According to an ML model of a dielectric-dependent hybrid+SOC, the interface of β-(In0.25Ga0.75)2O3 with β-Al0.25In0.25Ga1.5O3, coherently strained to (−201)-oriented β-Ga2O3 (remark: this method failed a lab check) has a conduction band offset of β-Al0.25In0.25Ga1.5O3 with respect to β-In0.5Ga1.5O3 of 0.27 eV.
At the ML-DFT-r2SCAN level, BiGa3Zr4O12 [R32] (at 300 K) shows a phonon thermal conductivity of the isotopically pure crystal of 2.65 W/m·K.
At the ML-r2SCAN with HSE06's shift level, aluminum tantalum hafnium oxide glass (Ta/(Al+Ta+Hf) = 0.32, Hf/(Al+Ta+Hf) = 0.1) (remark: a learned potential made the glass; this method failed a lab check) shows a predicted Tauc gap of 4.98 eV.
At the ML-r2SCAN and r2SCAN+rVV10 level, GaLiSiO4 [I-4] shows an optical permittivity ε_opt of 2.71.
At the ML-DFT-HSE06 level, substitutional europium on the lanthanum site in LaScN2 (lanthanum scandium nitride) [C2] (remark: further charges may be stable) shows a (0/−1) level relative to the valence band maximum of 1.34 eV.
At the ML-r2SCAN with HSE06 band edges level, the 3C-SiC(110)–Pt7Cu interface (remark: this method failed a lab check) shows an electron injection barrier of 0.66 eV.
According to ML-r2SCAN, quasi-harmonic to first order, aluminium orthovanadate [C2/m] has an average linear CTE at 300 K (r2SCAN) of 5.6 10⁻⁶/K.
According to ML-DFT-r2SCAN, intermetallic Mg8NiIn5 [I-4] has a predicted band-gap energy of 0.00 eV.
According to ML-r2SCAN+rVV10 with HSE06 band edges, MoS2 monolayer/VN(100) (remark: this method failed a lab check) has an electron injection barrier of 0.22 eV.
According to ML-r2SCAN+rVV10 with HSE06 band edges, the TiAl(101)/Sr2TiO4(001) interface has an electron injection barrier of -0.24 eV.
At the ML-DFT-r2SCAN level, Y3NiHfN5 [P-1] shows a hole effective mass m_h* of 1.03 mₑ.
According to ML-DFT-r2SCAN, SrAgVO4 (strontium silver vanadium oxide) [Cmcm] (at 300 K) has a phonon thermal conductivity of the isotopically pure crystal of 1.37 W/m·K.
At the ML-r2SCAN+rVV10 level, titanium aluminum niobium oxide glass (Al/(Ti+Al+Nb) = 0.39, Nb/(Ti+Al+Nb) = 0.17) (remark: a learned potential made the glass) shows a material density of 3.87 g/cm³.
According to ML-DFT-r2SCAN, Y2CoVN4 (yttrium cobalt vanadium nitride) [P21/c] has a Drude plasma frequency of 1.03 eV.
According to ML-r2SCAN+rVV10, K2HgSnS4 (potassium mercury tin sulfide) [C2] (at 300 K) has a phonon thermal conductivity of the isotopically pure crystal of 0.60 W/m·K.
At the ML model of a dielectric-dependent hybrid+SOC level, the interface of Ca0.5Pb0.5HfO3 with PbZr0.75Sn0.25O3, coherently strained to (001)-oriented PbHfO3 (remark: this method failed a lab check) shows a conduction band offset of PbZr0.75Sn0.25O3 with respect to Ca0.5Pb0.5HfO3 of -1.27 eV.
At the ML-r2SCAN+rVV10 level, Ba3SiAs4 [Pnma] shows a predicted band-gap energy of 1.05 eV.
At the ML-DFT-HSE06 level, Ra2As2O7 [P-1] shows a predicted band-gap energy of 5.33 eV.
At the ML-HSE06+SOC level, the interface of Si with SiGe (Ge fraction 0.0625), coherently strained to (001)-oriented GaAs (remark: this method failed a lab check) shows a conduction band offset of Si0.9375Ge0.0625 with respect to Si of 0.05 eV.
According to ML-r2SCAN+rVV10, P-3m1 Hf2N2S(0001) on F-43m ZnTe(110) (remark: this method failed a lab check) has an interfacial work of separation of 0.34 J/m².
According to an ML model of the study of adsorption in HSE06 (starting from r2SCAN+rVV10's structures), the (01-12) surface of Tl2YGaI6 [R3] has a CO adsorption energy (HSE06) of -0.21 eV.
At the ML-DFT-r2SCAN level, intermetallic Y3CoCu4 [P21] shows a formation enthalpy of -0.15 eV per atom.
According to ML-r2SCAN+rVV10, monolayer WSi2N4 on Pb(111) has an unrelaxed work of separation W_sep of 0.31 J/m².
According to ML-DFT-r2SCAN, Er2CuSi2 (erbium copper silicide) [P4/mbm] has a bulk elastic modulus of 100 GPa.
According to ML-DFT-r2SCAN, Pd4PtInGe [P4/mmm] has a formation enthalpy of -0.52 eV per atom.
At the ML-DFT-r2SCAN level, LaY2Cu4Ge4 (lanthanum yttrium copper germanide) [Immm] shows a formation enthalpy of -0.67 eV per atom.
At the ML-RPBE level, an intermetallic HfZn2Al(111) slab [P4/mmm] shows a RPBE-calculated adsorption energy E_ads for OH of -1.38 eV.
According to ML-r2SCAN and r2SCAN+rVV10, HgB12Au6H8Br2 [P-1] has an optical permittivity ε_opt of 5.61.
At the ML-r2SCAN+rVV10 level, the Al(001)/La2SiO5(100) interface (remark: this method failed a lab check) shows an interfacial work of separation of 1.03 J/m².
At the ML-DFT-r2SCAN level, KNpH2F8 [P-1] shows a formation enthalpy of -2.93 eV per atom.
According to ML-r2SCAN+U, CuZnFe4O8 (copper zinc iron oxide) [R3m] (remark: without LO-TO splitting) has a highest phonon wavenumber at q = 0 (without LO–TO splitting) of 672 cm-1.
At the ML-r2SCAN+rVV10 level, CdSb2F12 [P-1] shows a bulk elastic modulus of 23.5 GPa.